HgGa4As4Se in Cm, Ga on As's site by ML-r²SCAN+rVV10 with HSE06 band edges (remark: further charges may be stable) -> (0/+) donor level above the valence band 0.17 eV
MgB9N in R-3m, O replacing N by ML-DFT-HSE06 (remark: further charges may be stable) -> (0/+) donor level above the valence band 2.37 eV
ReBa2LiN4 in P21/m, Mg replacing Li by ML-DFT-HSE06 (remark: further charges may be stable) -> (0/+) donor level above the valence band 2.79 eV
MgSr2As2 in Cmc21, La replacing Sr by ML-DFT-HSE06 (remark: further charges may be stable) -> (0/+) donor level above the valence band 1.82 eV
SnPt2S6 in C2/m, H in an interstitial position by ML-r²SCAN+rVV10 with HSE06 band edges (remark: further charges may be stable) -> (0/+) donor level above the valence band 1.27 eV
CdHgTe2 in P3m1, Ti replacing Cd by ML-r²SCAN+rVV10 with HSE06 band edges (remark: further charges may be stable) -> (0/+) donor level above the valence band 0.50 eV
YBaKSi2O7 in P21/c, Zr replacing Y by ML-r²SCAN with HSE06 band edges (remark: further charges may be stable) -> (0/+) donor level above the valence band 5.67 eV
Ga3InO6 in P-1, Cl replacing O by ML-DFT-HSE06 (remark: further charges may be stable) -> (0/+) donor level above the valence band 3.74 eV
TaCaCsO4 in Pnma, W replacing Ta by ML-DFT-HSE06 (remark: further charges may be stable) -> (0/+) donor level above the valence band 4.32 eV
YCsSiS4 in P212121, Si-on-S antisite defect by ML-DFT-HSE06 (remark: further charges may be stable) -> (0/+) donor level above the valence band 1.96 eV
silver(I) sulfite in P21/c, Ba replacing Ag by ML-DD-RSH-CAM (remark: further charges may be stable) -> (0/+) donor level above the valence band 3.42 eV
BaB4S7 in Pmn21, B-on-Ba antisite defect by ML-DFT-HSE06 (remark: further charges may be stable) -> (0/+) donor level above the valence band 1.13 eV
TiNaRb2OF5 in I4mm, Mg replacing Na by ML-r²SCAN with HSE06 band edges (remark: further charges may be stable) -> (0/+) donor level above the valence band 4.64 eV
tantalum oxydichloride in C2/m, N replacing O by ML-r²SCAN+rVV10 with HSE06 band edges (remark: further charges may be stable) -> (0/+) donor level above the valence band 0.41 eV
gallium mononitride in F-43m, vacancy on the N sublattice by ML-DD-RSH-CAM (remark: further charges may be stable) -> (0/+) donor level above the valence band 3.36 eV
GaAl3As4 in Pm, As vacancy by ML-DFT-HSE06 (remark: further charges may be stable) -> (0/+) donor level above the valence band 1.09 eV
Ir2Th2O7 in Fd-3m, vacancy on the Ir sublattice by ML-r²SCAN+rVV10 with HSE06 band edges (remark: further charges may be stable) -> (0/+) donor level above the valence band 0.34 eV
oxovanadium(V) phosphate in Pm, Cl replacing O by ML-r²SCAN+rVV10 with HSE06 band edges (remark: further charges may be stable) -> (0/+) donor level above the valence band 1.80 eV
silver pyrotungstate in P-1, O self-interstitial by ML-r²SCAN with HSE06 band edges (remark: further charges may be stable) -> (0/+) donor level above the valence band 0.55 eV
Ge3N4 in Fd-3m, Se on N's site by ML-r²SCAN with HSE06 band edges (remark: further charges may be stable) -> (0/+) donor level above the valence band 3.27 eV
TaHf2GaO8 in Imm2, Mo replacing Ta by ML-DFT-HSE06 (remark: further charges may be stable) -> (0/+) donor level above the valence band 2.75 eV
SrBa2As4 in Fdd2, Te replacing As by ML-DD-RSH-CAM (remark: further charges may be stable) -> (0/+) donor level above the valence band 0.62 eV
La3SbTe3 in R3c, Te self-interstitial by ML-DFT-HSE06 (remark: further charges may be stable) -> (0/+) donor level above the valence band 0.31 eV